{"compound": "TcMgO3F3", "space_group": "Pmn21, No. 31", "method": "ML-hybrid DFT (HSE06)", "predicted band gap [eV]": 4.3}